Surrogate-model predictions for known or invented materials (not calculations).

Crystal & Space group & Method & Frequency of the uppermost LO branch as q → 0 [1/cm] \\
\hline
Ba$_{4}$Mn$_{3}$O$_{10}$B & Amm2 & ML-r2SCAN+U & 1265 \\
BeSiN$_{2}$ & Pna2$_{1}$ & ML-r2SCAN & 1101 \\
CaSbGaB$_{2}$O$_{7}$ & Cmm2 & ML-r2SCAN & 1255 \\
Cu$_{3}$BaO$_{4}$ & Cmmm & ML-r2SCAN & 642 \\
CaCuC$_{2}$O$_{6}$ & R$\bar{3}$ & ML-r2SCAN & 1577 \\
CsTlO & C2/m & ML-r2SCAN+rVV10 & 446 \\
CrSc$_{2}$Ba$_{3}$O$_{9}$ & P6$_{3}$mc & ML-r2SCAN & 813 \\
La3Ga2As2Br3O11 & P1 & ML-r2SCAN+rVV10 & 906 \\
FeMn$_{2}$NaO$_{6}$ & C2/m & ML-r2SCAN+U & 688 \\
ErPSe4 & P-1 & ML-r2SCAN+rVV10 & 480 \\
ZrSc$_{2}$O$_{5}$ & Pnma & ML-r2SCAN & 758 \\
NiK$_{2}$Sb & Cmcm & ML-r2SCAN+rVV10 & 246 \\